Estimates from a network trained on simulations for materials that may not exist (not calculations).

formula  space group  theory  birefringence
K2Al2Zn2Pt3O12  Pmn2_1  ML-HSE06  0.323
Sr5Nb4O15  P-3m1  ML-r²SCANh, of the electrons alone, at long wavelengths  0.125
Si4PoTe3Se4  Cm  ML-r²SCAN and r²SCAN+rVV10  0.614
Sm(IO3)3  P2_1/c  ML-HSE06  0.101
Al2AsSe4  P4/nnc  ML-r²SCAN and r²SCAN+rVV10  0.525
Ba2NiPoO6  C2/m  ML-r²SCAN+U and HSE06  0.079
GdCrF6  Amm2  ML-HSE06  0.028
Zn2Ge2AsP3  C2  ML-r2SCAN  0.049
Na2SrCeO4  P2/m  ML-HSE06  0.258
MgGaAlON2  Cmc2_1  ML-r2SCAN  0.076
Ag(AlH3)Br  P1  ML-HSE06  0.082
Rb3TaNb2O6F6  Amm2  ML-r²SCAN, of the electrons alone, at long wavelengths  0.374
Be6GaB2Sb3P2O20  P3m1  ML-HSE06  0.082
La2Mn2O7  Fd-3m  ML-HSE06  0.000
BaNd2BeO5  P2_1/c  ML-r2SCAN  0.034
AcF3  P6_3/m  ML-HSE06  0.024
BaCoCr2O8  C2/m  ML-HSE06  0.122
K3ScF6  P21/c  ML-r²SCAN+U and HSE06  0.000
N2S3O5  P2_1/c  ML-HSE06, of the electrons alone, at long wavelengths  0.257
YAg2FeO2S2  C2  ML-HSE06  0.145
MgO2  Pbca  ML-r²SCAN and HSE06  0.081
Gd2GaSbO7  Imma  ML-HSE06, on the structure from r²SCAN, of the electrons alone, at long wavelengths  0.021
Na5(AsO4)Se  P4/nmm  ML-r2SCAN  0.022
Zr3Cu3Ag13Bi2Se17  C2/c  ML-HSE06  0.198